Neural-network predictions for known or invented materials (not first-principles results).

[ML-r²SCAN] Ba3SrMo4O16 (space group P-4), (100) surface: estimated surface electronic gap = 4.1 eV